Surrogate-model predictions

1. P63/m Nb3Se4(11-20) on Fm-3m Ni(100): ML-predicted r²SCAN+rVV10 work of separation 1.98 J/m2
2. P63/mmc Ti2AlC(0001) on R3m NiS(11-20): ML-predicted r²SCAN+rVV10 work of separation 4.01 J/m2